Calculated results with some random noise added

At the approximate HSE06 level, a nearest-neighbor F_O–Vac_O pair in α-Al₂O₃ (remark: F_O–v_O(-2) has rearranged away from the named sites) shows a transition level above valence band (-1/-2) of 8.05 eV.